sodium orthothioborate [I4_1/a]; ML-HSE06; electronic part of the relative permittivity (ε_el) 3.4
Pb0.46Bi0.28Te0.16Ba0.1O1.3 glass; ML-r²SCAN+rVV10 (remark: a learned potential made the glass); energy of formation -1.4 eV per atom